Approximate values from a learned model for known or invented materials (not calculations):

We ran ML-DFT-r2SCAN on the (102) surface of Ag2CaZrSe4 (space group I-42m, tetragonal) and found that its VBM depth below vacuum is 5.58 eV.
We ran ML-DFT-r2SCAN on the (100) surface of Sr2Mn3O8 (space group C2/m, monoclinic) and found that its specific surface energy is 1.00 J/m^2.
We ran an ML model of a dielectric-dependent hybrid + spin-orbit coupling on β-In0.5Ga1.5O3/β-Al0.25In0.25Ga1.5O3 on β-Ga2O3(−201) (remark: this method failed a lab check) and found that its valence band step from β-Al0.25In0.25Ga1.5O3 to β-In0.5Ga1.5O3 is 0.20 eV.
We ran ML-r2SCAN+rVV10 with HSE06 band edges on monolayer PbI2 on Au(100) (remark: this method failed a lab check) and found that its electron injection barrier is 0.24 eV.
We ran ML-DFT-r2SCAN on the crystalline Au3Ta–a-HfSiO4 interface (remark: a learned potential made the glass; this method failed a lab check) and found that its gate electrode EWF is 4.71 eV.
We ran ML-DFT-r2SCAN on SrHf3Zn7PtO15 (space group P1, triclinic) and found that its compression modulus is 133 GPa.
We ran ML-DFT-HSE06 on amorphous Sb59Ti41 oxide (remark: a learned potential made the glass) and found that its estimated electronic gap counting tail states is 3.75 eV.
We ran ML-r2SCAN+rVV10 on cubic ErAs (100) on cubic SrTiO3 (110), fit 3 (remark: this method failed a lab check) and found that its work of separation W_sep is 1.04 J/m^2.
When NaTaO3/YGaO3, (001) orientation, at the in-plane lattice constant of KTaO3 is calculated with an ML model of a dielectric-dependent hybrid + spin-orbit coupling (remark: this method failed a lab check), the valence band step from YGaO3 to NaTaO3 is -0.01 eV.
We ran ML-DFT-HSE06 on LiAuSe (space group R-3m, rhombohedral) and found that its estimated band gap Eg is 1.05 eV.
We ran ML-DFT-r2SCAN on the (112) surface of La2Ni3CuSi4 (space group P-4m2, tetragonal) and found that its work function φ is 3.72 eV.
When Ba6AlGa3As8 (space group Pnnm, orthorhombic) is calculated with ML-r2SCAN+rVV10, the G-modulus is 24.9 GPa.